ML-r2SCAN gives Zr5Mn4Au [P4/mmm] an absorption of a small sphere in water (400 to 700 nm) of 17.7 μm²/μm³.
ML-r2SCAN predicts that Eu2Tc2O7 [Fd-3m] has an absorption of a small sphere in water (400 to 700 nm) of 4.60 μm²/μm³.
ML-r2SCAN predicts that Mg6Sc2ZnGa4 [P4/mmm] has an absorption of a small sphere in water (400 to 700 nm) of 13.1 μm²/μm³.
ML-r2SCAN gives TiIn5Ga3Pt11 [Cmcm] an absorption of a small sphere in water (400 to 700 nm) of 15.5 μm²/μm³.
ML-r2SCAN gives Ca2MoIr3Ga4 [P-4m2] an absorption of a small sphere in water (400 to 700 nm) of 17.7 μm²/μm³.
ML-r2SCAN predicts that Mg2CuAu3 [P4mm] has an absorption of a small sphere in water (400 to 700 nm) of 20.5 μm²/μm³.
ML-r2SCAN gives YAu4 [I4/m] an absorption of a small sphere in water (400 to 700 nm) of 18.1 μm²/μm³.
ML-r2SCAN gives Hf4Zr4Ag [I4/mmm] an absorption of a small sphere in water (400 to 700 nm) of 16.0 μm²/μm³.